| Formula | Symmetry | System | Functional | Result |
|---|---|---|---|---|
| Mo₃Ir₂Ru₃Pt₃Rh | P6₃/mmc, no. 194 | - | ML-DFT-r2SCAN | volume-normalized absorption cross section of a small nanosphere in water (700–1350 nm) 2.53 μm²/μm³ |
| Zr₃Fe₂Ir₃ | P6₃/mcm, no. 193 | - | ML-DFT-r2SCAN | bandwidth of spin-wave excitations 267 meV |
| Ca2PdAlO6 | P21/c | neutral O vacancy | ML-r²SCAN+U | change in net magnetic moment per vacancy -0.111 μ_B |
| YBS2F2 | R-3m | - | ML-DFT-r2SCAN | vibrational Helmholtz free energy at 1000 K -263 meV atom⁻¹ |